Estimates for ideal, clean interfaces

α-MoB(001) deposited on α-V₃S(100) / estimated r2SCAN+rVV10 / ideal work of separation (W_sep) 3.75 J/m^2
orthorhombic perovskite-structured LaGaO₃(100) with a Pb(111) overlayer / estimated r2SCAN+rVV10 (remark: this method failed a lab check: a work of adhesion's change between two substrates) / separation work 0.59 J/m^2
Ni(111) on LiYF4(112) (scheelite structure) / estimated r2SCAN+rVV10 (remark: this method failed a lab check: a work of adhesion's change between two substrates) / separation work 0.59 J/m^2
rock salt-structured ZrN(001) with a RuAl(110) overlayer / estimated r2SCAN+rVV10 (remark: this method has passed no lab check, and failed one on pairs that react) / separation work 3.02 J/m^2